Estimates, from a fitted model

Columns: ML-estimated fundamental band gap [eV]; ML-estimated Debye temperature θ_D [K]; ML-estimated formation enthalpy [eV atom⁻¹]
RbZn2FeBr2O3 3.05, 211, -1.62
MgTl4Zn3O6 2.52, 214, -1.35
Ag2CdZn3Al2S8 3.01, 289, -0.93
MgMo0.7Te0.3H2O5 3.92, 384, -1.84
Si0.98Ge0.02O2 8.50, 576, -3.12
NiSO2 2.80, 436, -1.17
V2CuRu2O11 (space group R-3m) 1.04, 409, -1.59
KSc(SO3)2 5.55, 348, -2.22
Lu2FeMnO6 1.25, 420, -2.90
KV(CuS2)2 1.46, 253, -0.87
ZnSc2S3.66Se0.34 2.00, 360, -1.83
Tl2AsCuS4 1.49, 196, -0.25
Co0.5Cd0.5S 1.57, 253, -0.60
NaFe(SeO3)2 2.57, 325, -1.34
SrBeSF 3.50, 392, -2.55
Ca2GaCrO5 3.08, 513, -2.80
Ba1.764H2.529I0.95Br0.05 3.06, 203, -1.11
Cs2AgBiBr1.09I4.91 1.99, 120, -1.03
CuAl0.28Ga0.72Te2 1.45, 227, -0.39
KBaBi 0.48, 146, -0.85
AgErS4Si 2.95, 264, -1.25
PrTlV2O8 2.60, 320, -2.46
GeP2S6 2.78, 204, -0.33
Cs0.3Rb0.7ZnPO4 6.12, 299, -2.46